Neural-network predictions for real and hypothetical materials

SnMn4Ca3F19 in No. 1
functional: ML-r²SCAN+U shifted to the HSE06 gap
index of refraction at 589 nm: 1.53

Ga3YS6 in No. 148
functional: ML-r²SCAN shifted to the HSE06 gap + spin-orbit coupling
index of refraction at 589 nm: 2.85

Co2Cr4O5F7 in No. 1
functional: ML-r²SCAN+U shifted to the HSE06 gap
index of refraction at 589 nm: 1.98

AlBiTeCl4 in No. 4
functional: ML-r²SCAN shifted to the HSE06 gap + spin-orbit coupling
index of refraction at 589 nm: 2.45

Sn12H17ClN3O6 in No. 43
functional: ML-r²SCAN+rVV10 shifted to the HSE06 gap
index of refraction at 589 nm: 2.41

RbSrVO4 in P21/m
functional: ML-r²SCAN shifted to the HSE06 gap
index of refraction at 589 nm: 1.82

Zn2Be3MgTe5S in No. 36
functional: ML-r²SCAN+rVV10 shifted to the HSE06 gap
index of refraction at 589 nm: 2.73

Ge11H12N2O9 in No. 2
functional: ML-r²SCAN+rVV10 shifted to the HSE06 gap
index of refraction at 589 nm: 1.98

RbCa2Br5 in Immm
functional: ML-r²SCAN+rVV10 shifted to the HSE06 gap
index of refraction at 589 nm: 1.80

RbLiFeAsO4F in No. 62
functional: ML-r²SCAN+U shifted to the HSE06 gap
index of refraction at 589 nm: 1.68

AlPbLiO4 in No. 156
functional: ML-r²SCAN shifted to the HSE06 gap
index of refraction at 589 nm: 2.03

PdZn2Ba4Se2O13 in No. 146
functional: ML-r²SCAN shifted to the HSE06 gap
index of refraction at 589 nm: 2.15

AuScS2 in No. 14
functional: ML-r²SCAN shifted to the HSE06 gap
index of refraction at 589 nm: 3.22

MgSr2As2 in No. 36
functional: ML-r²SCAN+rVV10 shifted to the HSE06 gap
index of refraction at 589 nm: 3.22

VAgFeCl6 in No. 5
functional: ML-r²SCAN+U+rVV10 shifted to the HSE06 gap
index of refraction at 589 nm: 2.07

YLiSe2 in No. 194
functional: ML-r²SCAN shifted to the HSE06 gap
index of refraction at 589 nm: 2.58

HgO2H2 in No. 164
functional: ML-r²SCAN+rVV10 shifted to the HSE06 gap
index of refraction at 589 nm: 2.00

CaSr2O3 in No. 15
functional: ML-r²SCAN shifted to the HSE06 gap
index of refraction at 589 nm: 1.86

BaZnSn2Se6 in P1
functional: ML-r²SCAN+rVV10 shifted to the HSE06 gap
index of refraction at 589 nm: 2.92

CdEr2BaO5 in No. 62
functional: ML-r²SCAN shifted to the HSE06 gap
index of refraction at 589 nm: 2.04

N2H7GaF4 in No. 12
functional: ML-r²SCAN+rVV10 shifted to the HSE06 gap
index of refraction at 589 nm: 1.48

PtCdF6 in No. 148
functional: ML-r²SCAN shifted to the HSE06 gap
index of refraction at 589 nm: 1.70

BiKTeS in No. 160
functional: ML-r²SCAN shifted to the HSE06 gap + spin-orbit coupling
index of refraction at 589 nm: 4.08

CsKGe2Bi2Te6 in No. 2
functional: ML-r²SCAN+rVV10 shifted to the HSE06 gap
index of refraction at 589 nm: 4.24